Properties predicted by machine learning for known or invented materials:

[ML-r2SCAN+rVV10] Cr(110) in contact with molybdenum disilicide-structured WSi2(001) (remark: this method failed a lab check): interfacial cleavage energy = 4.2 J/m²
[ML-r2SCAN+rVV10] Pt(001) in contact with rock salt-structured VN(110) (remark: this method failed a lab check): interfacial cleavage energy = 3.7 J/m²
[ML-r2SCAN+rVV10] Pd(001) on MgGa2O4(001) (spinel structure) (remark: this method failed a lab check): interfacial cleavage energy = 1.1 J/m²
[ML-r2SCAN+rVV10] TiN(001) in contact with FeSi-structured RhSi(001) (remark: this method failed a lab check): interfacial cleavage energy = 1.8 J/m²
[ML-r2SCAN+rVV10] Ni(111) on TaN-ended Ta2N(11−21) (ε-Fe2N structure) (remark: this method failed a lab check): interfacial cleavage energy = 4.4 J/m²
[ML-r2SCAN+rVV10] TiN(001) in contact with Al2O3(01−12) (corundum type) (remark: this method failed a lab check): interfacial cleavage energy = 1.1 J/m²
[ML-r2SCAN+rVV10] Co(0001) in contact with MnP-structured IrSi(010) (remark: this method failed a lab check): interfacial cleavage energy = 4.1 J/m²
[ML-r2SCAN+rVV10] CuAu(101) on NbN(001) (rock salt structure) (remark: this method failed a lab check): interfacial cleavage energy = 2.0 J/m²
[ML-r2SCAN+rVV10] CuZn(110) in contact with rutile-structured MgF2(101) (remark: this method failed a lab check): interfacial cleavage energy = 0.4 J/m²
[ML-r2SCAN+rVV10] Nb(110) in contact with fluorite-structured CeO2(111) (remark: this method failed a lab check): interfacial cleavage energy = 2.7 J/m²
[ML-r2SCAN+rVV10] Pd(001) in contact with rock salt-structured NbN(001) (remark: this method failed a lab check): interfacial cleavage energy = 3.1 J/m²
[ML-r2SCAN+rVV10] Mo(110) in contact with anti-rutile-structured Ti2N(101) (remark: this method failed a lab check): interfacial cleavage energy = 3.7 J/m²